## ZrSiS (001) [P4/nmm] with a HfB2 (0001) [P6/mmm] overlayer
ML-r²SCAN+rVV10 results
remark: this method failed a lab check
work of separation: 2.8 J/m²

## PbSe (100) [Fm-3m] with a Cs (110) [Im-3m] overlayer
ML-r²SCAN+rVV10 results
remark: this method failed a lab check
work of separation: 0.5 J/m²

## P63/m Si3N4(0001) on I-42d CuInSe2(101)
ML-r²SCAN+rVV10 results
remark: this method failed a lab check
work of separation: 1.5 J/m²

## W (111) [Pm-3n] with a TaNi2 (110) [I4/mmm] overlayer
ML-r²SCAN+rVV10 results
remark: this method failed a lab check
work of separation: 5.5 J/m²

## Immm K2PtS2(011) on P-1 HfZrO4(110) [baddeleyite (110)], fit 4
ML-r²SCAN+rVV10 results
remark: this method failed a lab check
work of separation: 0.8 J/m²

## HfZrO4 (001) [P21] [ferroelectric hafnia (100)] with a MgSiN2 (010) [Pna21] overlayer, fit 2
ML-r²SCAN+rVV10 results
remark: this method failed a lab check
work of separation: 3.4 J/m²

## P63/mmc Ti(0001) on Fm-3m Rb2O(110), fit 4
ML-r²SCAN+rVV10 results
remark: this method failed a lab check
work of separation: 2.0 J/m²

## TiSi (001) [Pnma] with a Si3N4 (0001) [P63/m] overlayer
ML-r²SCAN+rVV10 results
remark: this method failed a lab check
work of separation: 3.1 J/m²

## I4/mmm TiAl3(112) on F-43m CdSe(110)
ML-r²SCAN+rVV10 results
remark: this method failed a lab check
work of separation: 1.2 J/m²

## Pnma SrNbO3(100) on I4/mmm Bi2O2Se(112)
ML-r²SCAN+rVV10 results
remark: this method failed a lab check
work of separation: 1.8 J/m²

## P42/mnm MoO2(100) on Pnma YF3(101)
ML-r²SCAN+rVV10 results
remark: this method failed a lab check
work of separation: 1.0 J/m²

## HfO2 (100) [Pca21] with a NdMg2 (110) [Fd-3m] overlayer
ML-r²SCAN+rVV10 results
remark: this method failed a lab check
work of separation: 1.7 J/m²

## CdCl2 (0001) [R-3m] with a MgCl2 (0001) [P-3m1] overlayer
ML-r²SCAN+rVV10 results
remark: this method failed a lab check
work of separation: 0.2 J/m²

## FeSe2 (101) [Pnnm] with a Ta5B6 (010) [Cmmm] overlayer
ML-r²SCAN+rVV10 results
remark: this method failed a lab check
work of separation: 2.5 J/m²

## YNi2 (100) [Fd-3m] with a KH (100) [Fm-3m] overlayer
ML-r²SCAN+rVV10 results
remark: this method failed a lab check
work of separation: 1.2 J/m²

## Ba3MgNb2O9 (11-20) [P-3m1] with a Pt2Si3 (10-10) [P63/mmc] overlayer
ML-r²SCAN+rVV10 results
remark: this method failed a lab check
work of separation: 1.5 J/m²

## Sr3BiN (110) [Pm-3m] with an In (001) [I4/mmm] overlayer
ML-r²SCAN+rVV10 results
remark: this method failed a lab check
work of separation: 0.9 J/m²

## CuAlS2 (101) [I-42d] with a MoS2 (0001) [P63/mmc] overlayer
ML-r²SCAN+rVV10 results
remark: this method failed a lab check
work of separation: 0.2 J/m²

## Ti2AlC (0001) [P63/mmc] with a Zr (10-10) [P63/mmc] overlayer
ML-r²SCAN+rVV10 results
remark: this method failed a lab check
work of separation: 3.8 J/m²

## ZnAl2O4 (110) [Fd-3m] with an AlP (110) [F-43m] overlayer
ML-r²SCAN+rVV10 results
remark: this method failed a lab check
work of separation: 1.8 J/m²

## SrSiO3 (10-1) [C2/c] with a RbLuO2 (0001) [R-3m] overlayer
ML-r²SCAN+rVV10 results
remark: this method failed a lab check
work of separation: 0.3 J/m²

## MoO3 (100) [Pnma] with a LiF (100) [Fm-3m] overlayer
ML-r²SCAN+rVV10 results
remark: this method failed a lab check
work of separation: 0.2 J/m²

## TiC (100) [Fm-3m] with an Au (110) [Fm-3m] overlayer
ML-r²SCAN+rVV10 results
remark: this method failed a lab check
work of separation: 2.0 J/m²

## BiGaO3 (001) [Pcca] with a NbSi2 (10-10) [P6222] overlayer, fit 2
ML-r²SCAN+rVV10 results
remark: this method failed a lab check
work of separation: 1.8 J/m²

## LaSb5O12 (10-14) [R-3m] with a BaMg2As2 (0001) [P-3m1] overlayer
ML-r²SCAN+rVV10 results
remark: this method failed a lab check
work of separation: 1.7 J/m²

## BaO (100) [Fm-3m] with an Au (111) [Fm-3m] overlayer
ML-r²SCAN+rVV10 results
remark: this method failed a lab check
work of separation: 0.8 J/m²

## Cu2GeS3 (010) [Cc] with a NaYS2 (0001) [R-3m] overlayer
ML-r²SCAN+rVV10 results
remark: this method failed a lab check
work of separation: 0.3 J/m²

## Fm-3m PbS(111) on Pm-3m BaZrO3(100)
ML-r²SCAN+rVV10 results
remark: this method failed a lab check
work of separation: 0.7 J/m²

## Fm-3m PbS(100) on P4/nmm PrOCl(001)
ML-r²SCAN+rVV10 results
remark: this method failed a lab check
work of separation: 0.4 J/m²

## Ti5Si3 (0001) [P63/mcm] with a GaP (100) [F-43m] overlayer
ML-r²SCAN+rVV10 results
remark: this method failed a lab check
work of separation: 3.3 J/m²

## MoTe2 (0001) [P63/mmc] with an AlNbO4 (001) [C2/m] overlayer, fit 2
ML-r²SCAN+rVV10 results
remark: this method failed a lab check
work of separation: 0.3 J/m²

## Pm-3m HoTl(110) on Pnma MoO3(100)
ML-r²SCAN+rVV10 results
remark: this method failed a lab check
work of separation: 3.4 J/m²